A fitted model's guesses for possibly hypothetical materials (not calculations).

Within ML-DFT-HSE06, orthorhombic Hg2FeGeS4 (Pmn2_1) is found to have a predicted energy gap of 1.52 eV. A (001)-oriented surface of orthorhombic ScCrO3 (scandium chromite) (Pnma) was studied in ML-DFT-r2SCAN, where its ionization potential (IP) equals 5.15 eV. Within ML-r2SCAN with HSE06 band edges, Er on Sn's site in TiSn3O8 (Immm) (in the growth that favours it most) (remark: further charges may be stable) is found to have a defect formation enthalpy with the Fermi energy at midgap of 1.05 eV. Within ML-DFT-HSE06, tetragonal Na2LaGaSe4 (I-42m) is found to have a predicted energy gap of 2.46 eV. Within ML-r2SCAN+rVV10, amorphous Sb51P4Se21Te24 (remark: a learned potential made the glass) is found to have a ρ of 5.67 g cm⁻³. triclinic CaCS3 (P-1) was studied in ML-DFT-r2SCAN (remark: without LO-TO splitting), where its ω_max(Γ) equals 1029 cm-1. Within ML-DFT-r2SCAN, hexagonal TbAgSn (P6_3mc) is found to have a ρ(300 K) of 29.7 μΩ-cm. P2Te4O13 (P21/c) was studied in ML-DFT-r2SCAN (remark: without LO-TO splitting), where its ω_max(Γ) equals 1152 cm-1. Within ML-DFT-HSE06, Ba2TiGa3Fe2 (Amm2) is found to have a predicted energy gap of 0.00 eV. Within ML-r2SCAN+rVV10 with HSE06 band edges, a film of tetragonal molybdenum monoboride (001) on tetragonal hafnium oxide (101) (remark: this method failed a lab check) is found to have a φBn of 2.58 eV. Within ML-r2SCAN+rVV10 with HSE06 band edges, 1L-ZrSe2 contacted by PtTe (remark: this method failed a lab check) is found to have a φBn of 0.24 eV. monoclinic Sc4FeBi (C2/c) was studied in ML-DFT-r2SCAN, where its Drude plasma frequency equals 1.52 eV. Within ML-DFT-r2SCAN, a (110)-oriented surface of monoclinic Np2O5 (neptunium pentoxide) (C2/m) is found to have an energy of hydrogen adsorption with the regularized-restored SCAN (r²SCAN) functional of -0.66 eV. Within ML-DFT-r2SCAN, orthorhombic SrAu5Si2 (Immm) is found to have a B0 of 99 GPa. Within ML-r2SCAN+rVV10, P6/mmm YGa2(11-20) on P2/c InTaO4(110) (remark: this method failed a lab check) is found to have an interface separation energy of 1.90 J/m2. Within ML-r2SCAN+rVV10, 1L-PdSe2 contacted by indium(101) is found to have an unrelaxed work of separation W_sep of 0.63 J/m2. Within ML-DFT-r2SCAN, the orthorhombic Rb2UTeO7 (110) surface (Ama2) (from the bulk band edges) is found to have an ionization potential (IP) of 5.93 eV. hexagonal Rb3ReGe2N (P6_3mc) was studied in ML-DFT-r2SCAN, where its shear modulus G equals 12.6 GPa. cubic Ba2EuAsO6 (Fm-3m) was studied in ML-DFT-r2SCAN, where its electron effective mass equals 7.3 m_0. A dilute Ag solute in W (Im-3m) was studied in ML-DFT-r2SCAN, where its solution energy E_sol (elemental solute reference) equals 2.68 eV. Within ML-DFT-r2SCAN, the orthorhombic BaPtIn (210) surface (Pbcm) is found to have a surface energy per unit area of 0.61 J/m2. Within ML-r2SCAN+rVV10, 60.9Al2O3-26.1ZrO2-13K2O glass (mol%) (remark: a learned potential made the glass) is found to have a ρ of 3.29 g cm⁻³. Within ML-DFT-r2SCAN, orthorhombic Gd2Pt3InGa4 (Cmc2_1) is found to have a Drude plasma frequency of 3.89 eV. the trigonal Ga2C (10-10) surface (P-31m) was studied in ML-DFT-r2SCAN, where its surface energy per unit area equals 0.94 J/m2.